Estimated by a model fitted to DFT

At the ML-estimated DFT-HSE06 level, the N_O-N_O complex in o-HfO₂ [Pca2₁, no. 29] shows a binding energy (positive if they attract) (between neutral defects) of 1.35 eV.
According to ML-DFT-HSE06, the Ag_Ga-Sc_Ga complex in wurtzite GaN has a binding energy (positive if they attract) (Ag_Ga(+1) + Sc_Ga(0) → Ag_Ga–Sc_Ga(+1)) of 0.01 eV.
At the estimated DFT-HSE06 level, Ag on Al's site next to Ti on Al's site in α-Al2O3 [R-3c] shows a binding energy (positive if they attract) (Ag_Al(-2) + Ti_Al(-1) → Ag_Al–Ti_Al(-3)) of -0.71 eV.